ML-r2SCAN+rVV10 gives MgCl₂(0001) (P-3m1) a surface energy per unit area of 0.10 J m-2.

ML-r²SCAN gives a largely disordered Zr₃Ti/a-ZrO₂ gate stack (remark: a learned potential made the glass; this method failed a lab check) an effective work function of the metal on the dielectric of 3.61 eV.

an ML model of a learned potential predicts that amorphous Al62Sb38 oxide has a density (d) of 3.83 g cm⁻³.

ML-HSE06 + SOC predicts that the Cd₀.₅Mg₀.₅S₀.₉₃₇₅Te₀.₀₆₂₅/AlAs₀.₈₁₂₅Sb₀.₁₈₇₅ heterojunction grown on InP(110) (remark: this method failed a lab check) has a CBM of the second layer relative to the first layer of 0.59 eV.

ML-r2SCAN with HSE06's shift gives amorphous Ge28Si58Te14 (remark: a learned potential made the glass; this method failed a lab check) a predicted optical gap E_opt from Tauc extrapolation of 0.83 eV.

ML-r2SCAN+rVV10 gives amorphous Si46B30K24 oxide (remark: a learned potential made the glass) a mass per unit volume of 2.14 g cm⁻³.

ML-r²SCAN gives Sc2Rh3Cu (R-3m) a predicted E_g of 0.00 eV.

ML-r2SCAN+rVV10 gives the MAX-phase Zr₂InN (0001)/CsCl-type HoHg (110) interface (remark: this method failed a lab check) a work of interfacial separation of 3.06 J m-2.

ML-RPBE predicts that the (10-11) surface of EuZn2As2 (P-3m1) has a RPBE ΔE_ads(*N) of 1.54 eV.

ML-r²SCAN predicts that AlPd₆V (P4/mmm) has a plasma energy of 3.17 eV.

ML-r²SCAN predicts that Ga₂Pd₈Zr(201) (C2/m) has a surface energy per unit area of 1.56 J m-2.

ML-HSE06, on the structure from r2SCAN0 gives La₂SF₄ (P4₂/mnm) an ε_∞ (HSE06) of 3.50.

ML-r2SCAN+rVV10 with HSE06 band edges gives monoclinic CuAl (11-2) on cubic Dy₂O₃ (110) (remark: this method failed a lab check; 4f levels left out) an n-SBH of 1.38 eV.

ML-r2SCAN and r2SCAN+rVV10 gives Cs2Pt3Se4 (Fmmm) a static relative permittivity of 9.0.

ML-r²SCAN gives AlHf₃B₄ (Pmmm) a plasma energy of 3.77 eV.

ML-r2SCAN+rVV10 predicts that amorphous Si₁₄.₈Sn₁₃.₇In₅.₈O₆₅.₇ (remark: a learned potential made the glass) has a mass per unit volume of 4.69 g cm⁻³.